Calculated results with some random noise added

Q: What does approximate HSE06 hybrid DFT give for a complex of a Li interstitial and a Cu-on-Zn substitution in zincite (ZnO)?
A: The E_bind for Fermi level at the valence band maximum (positive means attraction) is -0.17 eV.

Q: What does approximate HSE06 hybrid DFT give for Co hopping between interstitial positions in rutile GeO₂ (doubly positive, unpaired electrons: 1) (remark: By the program's test, r2SCAN's top is a crossing of two electronic states, and not a smooth saddle; If the spin changes on the way, to 3 unpaired electrons, the barrier in r2SCAN could be as low as 0.66 eV; If the spin changes on the way, to 3 unpaired electrons, the barrier in HSE06 could be as low as 0.41 eV)?
A: The migration energy (E_m) parallel to [0 0 1] is 1.87 eV.